Estimated by a model fitted to DFT

formula	symmetry	case	theory	remark	result
alpha-quartz SiO2	P3221	N_O-Y_Si complex	surrogate HSE06	shallow levels aren't counted	+1/0 level, VBM-referenced 1.99 eV
rhombohedral LaAlO3	R-3c	C on the O site paired with an extra, interstitial Li atom	estimated HSE06	shallow levels aren't counted	E(+5/+3) − E_VBM 2.33 eV
monoclinic HfO2	-	substitutional Na on the Hf site as a nearest neighbour of one Zr atom in place of a host Hf atom	ML-HSE06	shallow levels aren't counted	thermodynamic charge transition level (+1/0) from the valence band 0.63 eV
2H-WS2	-	1NN complex of the Sr-on-W substitution with one Mn atom in an interstitial position	surrogate HSE06	shallow levels aren't counted	ε(0/-1) referenced to the valence band edge 1.45 eV
diamond cubic elemental silicon	Fd-3m	manganese at an interstitial site adjacent to vanadium at an interstitial site	surrogate DFT-HSE06	shallow levels aren't counted	double donor level (2+/+) above Ev 0.49 eV
MgO	Fm-3m	substitutional yttrium on the magnesium sublattice beside arsenic in place of one oxygen atom	ML-HSE06	shallow levels aren't counted	transition level above valence band (+1/0) 2.51 eV
4H-SiC	-	P on C's site next to Pt on C's site	ML-estimated HSE06	shallow levels aren't counted	+3/+2 level, VBM-referenced 0.37 eV
zinc-blende GaAs	-	complex of Ag on the Ga site and Sn replacing a Ga atom	estimated HSE06	shallow levels aren't counted	ε(0/-1) above the valence band maximum 0.33 eV
β-Si3N4	P63/m	Li on Si's site next to O on N's site	ML-estimated HSE06	shallow levels aren't counted	ε(-1/-2) above the valence band maximum 1.71 eV
zinc-blende AlAs	-	Hf substituting for Al paired with an extra, interstitial N atom	ML-estimated HSE06	shallow levels aren't counted	thermodynamic charge transition level (+1/0) from the valence band 0.34 eV
HfZrO4	Pc	Li_Zr-Mn_Hf complex, an ordered alloy	surrogate HSE06	shallow levels aren't counted	energy of the -5/-6 transition above the valence band top 5.28 eV
α-Al2O3	-	Na on Al's site next to interstitial Mn	ML-estimated HSE06	shallow levels aren't counted	+2/+1 thermodynamic level (from VBM) 1.08 eV
sphalerite (ZnS)	-	Hf_Zn-H_i pair	ML-predicted HSE06	shallow levels aren't counted	location of ε(+3/+1) above the valence band edge 0.96 eV
hexagonal La2O3	P-3m1	substitutional tantalum on the lanthanum sublattice beside strontium substituting for lanthanum	ML-HSE06	shallow levels aren't counted	transition level above valence band (+1/0) 4.48 eV
sinoite (Si2N2O)	-	F_N-Zn_Si complex	ML-HSE06	shallow levels aren't counted	-2/-4 ionization level above the VBM 6.57 eV
wurtzite GaN	P63mc	Be_i-H_i complex	ML-HSE06	shallow levels aren't counted	ε(+3/+1) referenced to the valence band edge 1.44 eV